Task: estimate the ML-r2SCAN+rVV10 result for MgAg(110) [Pm-3m] grown on TbZn(110) [Pm-3m] (remark: this method failed a lab check).
Answer: work of separation 2.1 J/m2

Task: estimate the ML-r2SCAN with hybrid band edges result for amorphous Ti0.7Hf0.3O2 on GaN (remark: a learned potential made the glass; this method failed a lab check).
Answer: conduction band offset (Ti0.7Hf0.3O2 relative to GaN) 0.8 eV

Task: estimate the ML-r2SCAN result for tetragonal Mg2CrSn (space group P4/mmm).
Answer: plasma energy 5.1 eV

Task: estimate the ML-r2SCAN result for tetragonal Ti3TaC4 (space group I4/mmm).
Answer: estimated Eg 0.0 eV

Task: estimate the ML-HSE06 result for hexagonal gadolinium metaborate (space group P-6c2).
Answer: estimated Eg 6.5 eV

Task: estimate the ML-r2SCAN result for orthorhombic Pt2HfO6 (space group Pnnm).
Answer: shear modulus 87 GPa

Task: estimate the ML-HSE06 result for monoclinic SrCBO4F (space group P2_1/c).
Answer: estimated Eg 8.0 eV

Q: What does ML-r2SCAN+rVV10 give for orthorhombic NaSrZn3Si (space group Fmmm)?
A: The formation energy from the elements is -0.2 eV per atom.

Q: What does ML-r2SCAN give for triclinic NaLi2Sc6InS12 (space group P-1)?
A: The shear modulus is 35 GPa.

Task: estimate the ML-r2SCAN+rVV10 with HSE06 band edges result for a nitrogen substitutional on sulfur in hexagonal WHgSe2S2 (space group P-6m2) (optimal growth conditions for forming the defect) (remark: further charges may be stable).
Answer: formation energy with the Fermi level at midgap 2.7 eV

Q: What does ML-r2SCAN give for a (111)-oriented surface of cubic CaTl (space group Pm-3m)?
A: The workfunction is 3.3 eV.

Task: estimate the ML-r2SCAN result for a (011)-oriented surface of orthorhombic ScVB3 (space group Imma).
Answer: workfunction 3.7 eV